Estimates for ideal, clean interfaces

* Pnma SrRuO3(010) on P63/mmc CuScO2(11-20): surrogate r²SCAN+rVV10 (remark: this method failed a lab check: work of separation) separation work 1.66 J m-2
* P42/nmc Nb4O5(201) on P63/mmc Hf3Al3C5(0001): surrogate r²SCAN+rVV10 separation work 3.26 J m-2
* fluorite-type DyH₂ (110) on cubic LaMg (100): surrogate r²SCAN+rVV10 separation work 1.4 J m-2
* Cmcm ZrSi(001) on P-62m Pd2Si(11-21): surrogate r²SCAN+rVV10 separation work 2.97 J m-2
* body-centered tetragonal In (001) on trigonal SrSb₂O₆ (101̄2): surrogate r²SCAN+rVV10 (remark: this method failed a lab check: work of separation) separation work 1.25 J m-2
* tetragonal MoSi₂ (101) on hexagonal Nb₂GaC (0001): surrogate r²SCAN+rVV10 separation work 4.7 J m-2
* cubic HoTe (100) on cubic CdTe (100): surrogate r²SCAN+rVV10 (remark: this method failed a lab check: work of separation) separation work 0.63 J m-2
* L12 VRh₃ (100) on hexagonal InN (112̄0): surrogate r²SCAN+rVV10 (remark: this method failed a lab check: work of separation) separation work 3.36 J m-2
* trigonal GeO₂ (101̄0) on orthorhombic Ca₂SnO₄ (010): surrogate r²SCAN+rVV10 separation work 2.62 J m-2
* cubic CoAl (100) on cubic Ge (111): surrogate r²SCAN+rVV10 (remark: this method failed a lab check: work of separation) separation work 4.02 J m-2
* I41/amd TiO2(101) on Pnma GeS(100): surrogate r²SCAN+rVV10 separation work 0.34 J m-2
* La(111) on LiF(110) (rock salt structure): surrogate r²SCAN+rVV10 (remark: this method failed a lab check: a work of adhesion's change between two substrates) ideal work of separation (W_sep) 0.69 J m-2